# Approximate values from a learned model for real and hypothetical materials

ML-r2SCAN gives the (131) surface of PdTaO4 [Cmmm] a γ_surf of 0.8 J m-2.
ML-r2SCAN gives the (210) Ta₃Zn₄Cu₅Ni₂Pt₃ surface [P-4m2] a γ_surf of 2.0 J m-2.
ML-r2SCAN predicts that the (100) NaTaGeO₅ surface [C2/c] has a γ_surf of 1.0 J m-2.
ML-r2SCAN gives the (103) Rb₂MgGeS₄ surface [I-4] a γ_surf of 0.4 J m-2.